Estimates, from a fitted model

Columns: ML-estimated formation enthalpy [eV per atom]; ML-estimated Debye θ [K]; ML-estimated heat conductivity [W/(m K)]; ML-estimated elastic modulus E [GPa]; ML-estimated bulk modulus [gigapascals]
lithium germanide (LiGe6) | -0.06 320 14.9 90 63
magnesium beryllium tin phosphide (Mg3Be3Sn3P8) | -0.39 410 3.81 100 67
barium arsenide (BaAs) | -1.21 200 1.42 48 35.8
CeGeO4 | -2.84 440 8.0 170 171
MoSr2S3F4 | -2.60 280 1.40 56 43.9
Be-Bi compound Be3Bi2 | 0.12 230 7.1 71 60
EuHO | -2.14 310 3.27 90 56
MgBr2H12O6 | -1.20 310 1.59 27 22.3
CaK3Br3O10 | -1.02 270 1.02 38 26.3
barium molybdenum oxide (Ba3MoO6) | -2.78 270 1.27 76 92
LiH2ClO3 | -0.77 320 1.18 27 19.2
mercury manganese sulfide (Hg0.99Mn0.01S) (No. 225) | -0.25 140 0.98 39 39.5
InBCl6 | -1.18 150 1.01 14 9.8
Pr-Sn compound PrSn (No. 225) | -0.90 230 12.9 90 61
LiAs(HO)2 (C2/m) | -1.21 290 1.95 27 18.7
lanthanum thulium hydride (La0.93Tm0.07H3) (No. 225) | -0.61 390 3.55 100 69